Estimates for ideal, clean interfaces

AgBr(100)/RbCl(100) was studied in surrogate r2SCAN+rVV10, where its work of separation equals 0.32 J/m².
Within surrogate r2SCAN+rVV10, W2C(101)/VB(010) is found to have a work of separation of 6.19 J/m².
rhombohedral LaAlO3(11-20)/BaSiN2(010) was studied in surrogate r2SCAN+rVV10, where its work of separation equals 0.72 J/m².
R3m RbIO3(11-20) on I41/amd YPO4(100) was studied in surrogate r2SCAN+rVV10, where its work of separation equals 1.05 J/m².
RbAgO(110)/NbO2(100) was studied in surrogate r2SCAN+rVV10, where its work of separation equals 0.45 J/m².
SrAs(10-10)/CuGaTe2(110) was studied in surrogate r2SCAN+rVV10, where its work of separation equals 0.97 J/m².
Within surrogate r2SCAN+rVV10, Pbcn V2C(111) on P4/nmm LiOH(001) (remark: this method failed a lab check: work of separation) is found to have a work of separation of 1.1 J/m².
Within surrogate r2SCAN+rVV10, SrHg(100)/SrN6(011) (remark: this method failed a lab check: work of separation) is found to have a work of separation of 0.73 J/m².
Within surrogate r2SCAN+rVV10, Au(100)/Pb2O3(10-1) (remark: this method failed a lab check: work of separation) is found to have a work of separation of 1.04 J/m².
Y2BiO2(001)/GaSb(100) was studied in surrogate r2SCAN+rVV10 (remark: this method failed a lab check: work of separation), where its work of separation equals 2.02 J/m².
Fm-3m PbS(100) on I4/mmm Sr3Ti2O7(001) was studied in surrogate r2SCAN+rVV10, where its work of separation equals 0.58 J/m².
Within surrogate r2SCAN+rVV10, P4/mmm NbIr(101) on Pbcn Mo2C(010) is found to have a work of separation of 4.59 J/m².